Approximate values from a learned model for known or invented materials (not calculations):

[ML-r2SCAN] Ga3AgAu4Ba2 [C2]: width of hyperbolic range = 0.000 eV